Approximate values from a learned model for possibly hypothetical materials (not first-principles results):

Formula	Symmetry	Case	Method	Remark	Result
Bi8Pd3Co	P2/m	-	ML-r2SCAN+rVV10	-	formation energy -0.13 eV per atom
cubic ZnS(110) covered by orthorhombic InGaN2(010) [wurtzite (10-10)]	-	-	ML-r2SCAN+rVV10	this method failed a lab check	work of separation 1.12 J/m²
In0.1875Ga0.8125As0.375P0.625/InP interface on a (110) GaP substrate	-	-	ML-HSE06 with spin–orbit coupling	this method failed a lab check	hole barrier from the first layer into the second -0.06 eV
amorphous Ga0.19As0.39Se0.42	-	-	ML-HSE06	a learned potential made the glass	predicted gap without tail states 1.98 eV
HgFe3Te3O12F2	P-1	-	ML-GW (G0W0 from r2SCAN)	-	predicted band gap 1.69 eV
Pb4Ir2Zn8TiSr	P21/m	(001) face	ML-r2SCAN	-	work function 3.41 eV
Al0.25Ga0.75P0.1875Sb0.8125/GaAsSb (Sb content 93.75%) interface on a (110) In0.5Al0.5As substrate	-	-	ML-HSE06 with spin–orbit coupling	this method failed a lab check	electron barrier from the first layer into the second -0.10 eV
Sc3Co2In3	Immm	-	ML-r2SCAN	-	plasma frequency 2.94 eV
Rb2AsTe3	P21/c	(11-1) face	ML-r2SCAN	-	adsorption energy of H by r2SCAN 0.58 eV
Ga(010)–ML α-In2Se3 (tetrahedral In down) interface	-	-	ML-r2SCAN+rVV10 with HSE06 band edges	this method failed a lab check	electron barrier 0.32 eV
MnFe2Sb2V6O24	P212121	-	ML-HSE06	-	electronic permittivity 3.80
Fe5Ga4Ti3Zr2Si6	P2/m	-	ML-r2SCAN	-	shear modulus 99 GPa
Ta4Rh5Sb5	I-4	at 300 K	ML-r2SCAN	-	isotopically pure lattice thermal conductivity 11.8 W/(m K)
Rh2Zn3Al2Ba2	P-4m2	(103) face	ML-RPBE	-	adsorption energy of Cl by RPBE -2.06 eV
In0.4375Ga0.5625As/Al0.375Ga0.625As0.8125P0.1875 on InAs0.125P0.875(001)	-	-	ML-HSE06 with spin–orbit coupling	this method failed a lab check	electron barrier from the first layer into the second 0.61 eV
PtFr4O4	I4/m	-	ML-r2SCAN+rVV10	-	plasma frequency 0.83 eV